Surrogate-model predictions

We ran estimated HSE06 on Hf-site Re adjacent to interstitial Cu in baddeleyite-type hafnium oxide and found that its binding energy (energy cost of separating the pair) for (Re_Hf–Cu_i) (q = 0) from Re_Hf (q = -1) + Cu_i (q = +1) is 1.06 eV.

We ran ML-estimated HSE06 on F on C's site next to interstitial Na in 4H-SiC (P63mc) and found that its binding energy (energy cost of separating the pair) for (F_C–Na_i) (q = +1) from F_C (q = 0) + Na_i (q = +1) is 1.15 eV.